Neural-network predictions for real and hypothetical materials.

compound & space group & method & result \\
\hline
O8Si3Sr2 & C2/m & ML-r2SCAN & high-frequency dielectric constant ε∞ (r2SCAN) 2.99 \\
SrZrN2 & P4/nmm & ML-r2SCAN & electronic contribution to the dielectric constant 6.31 \\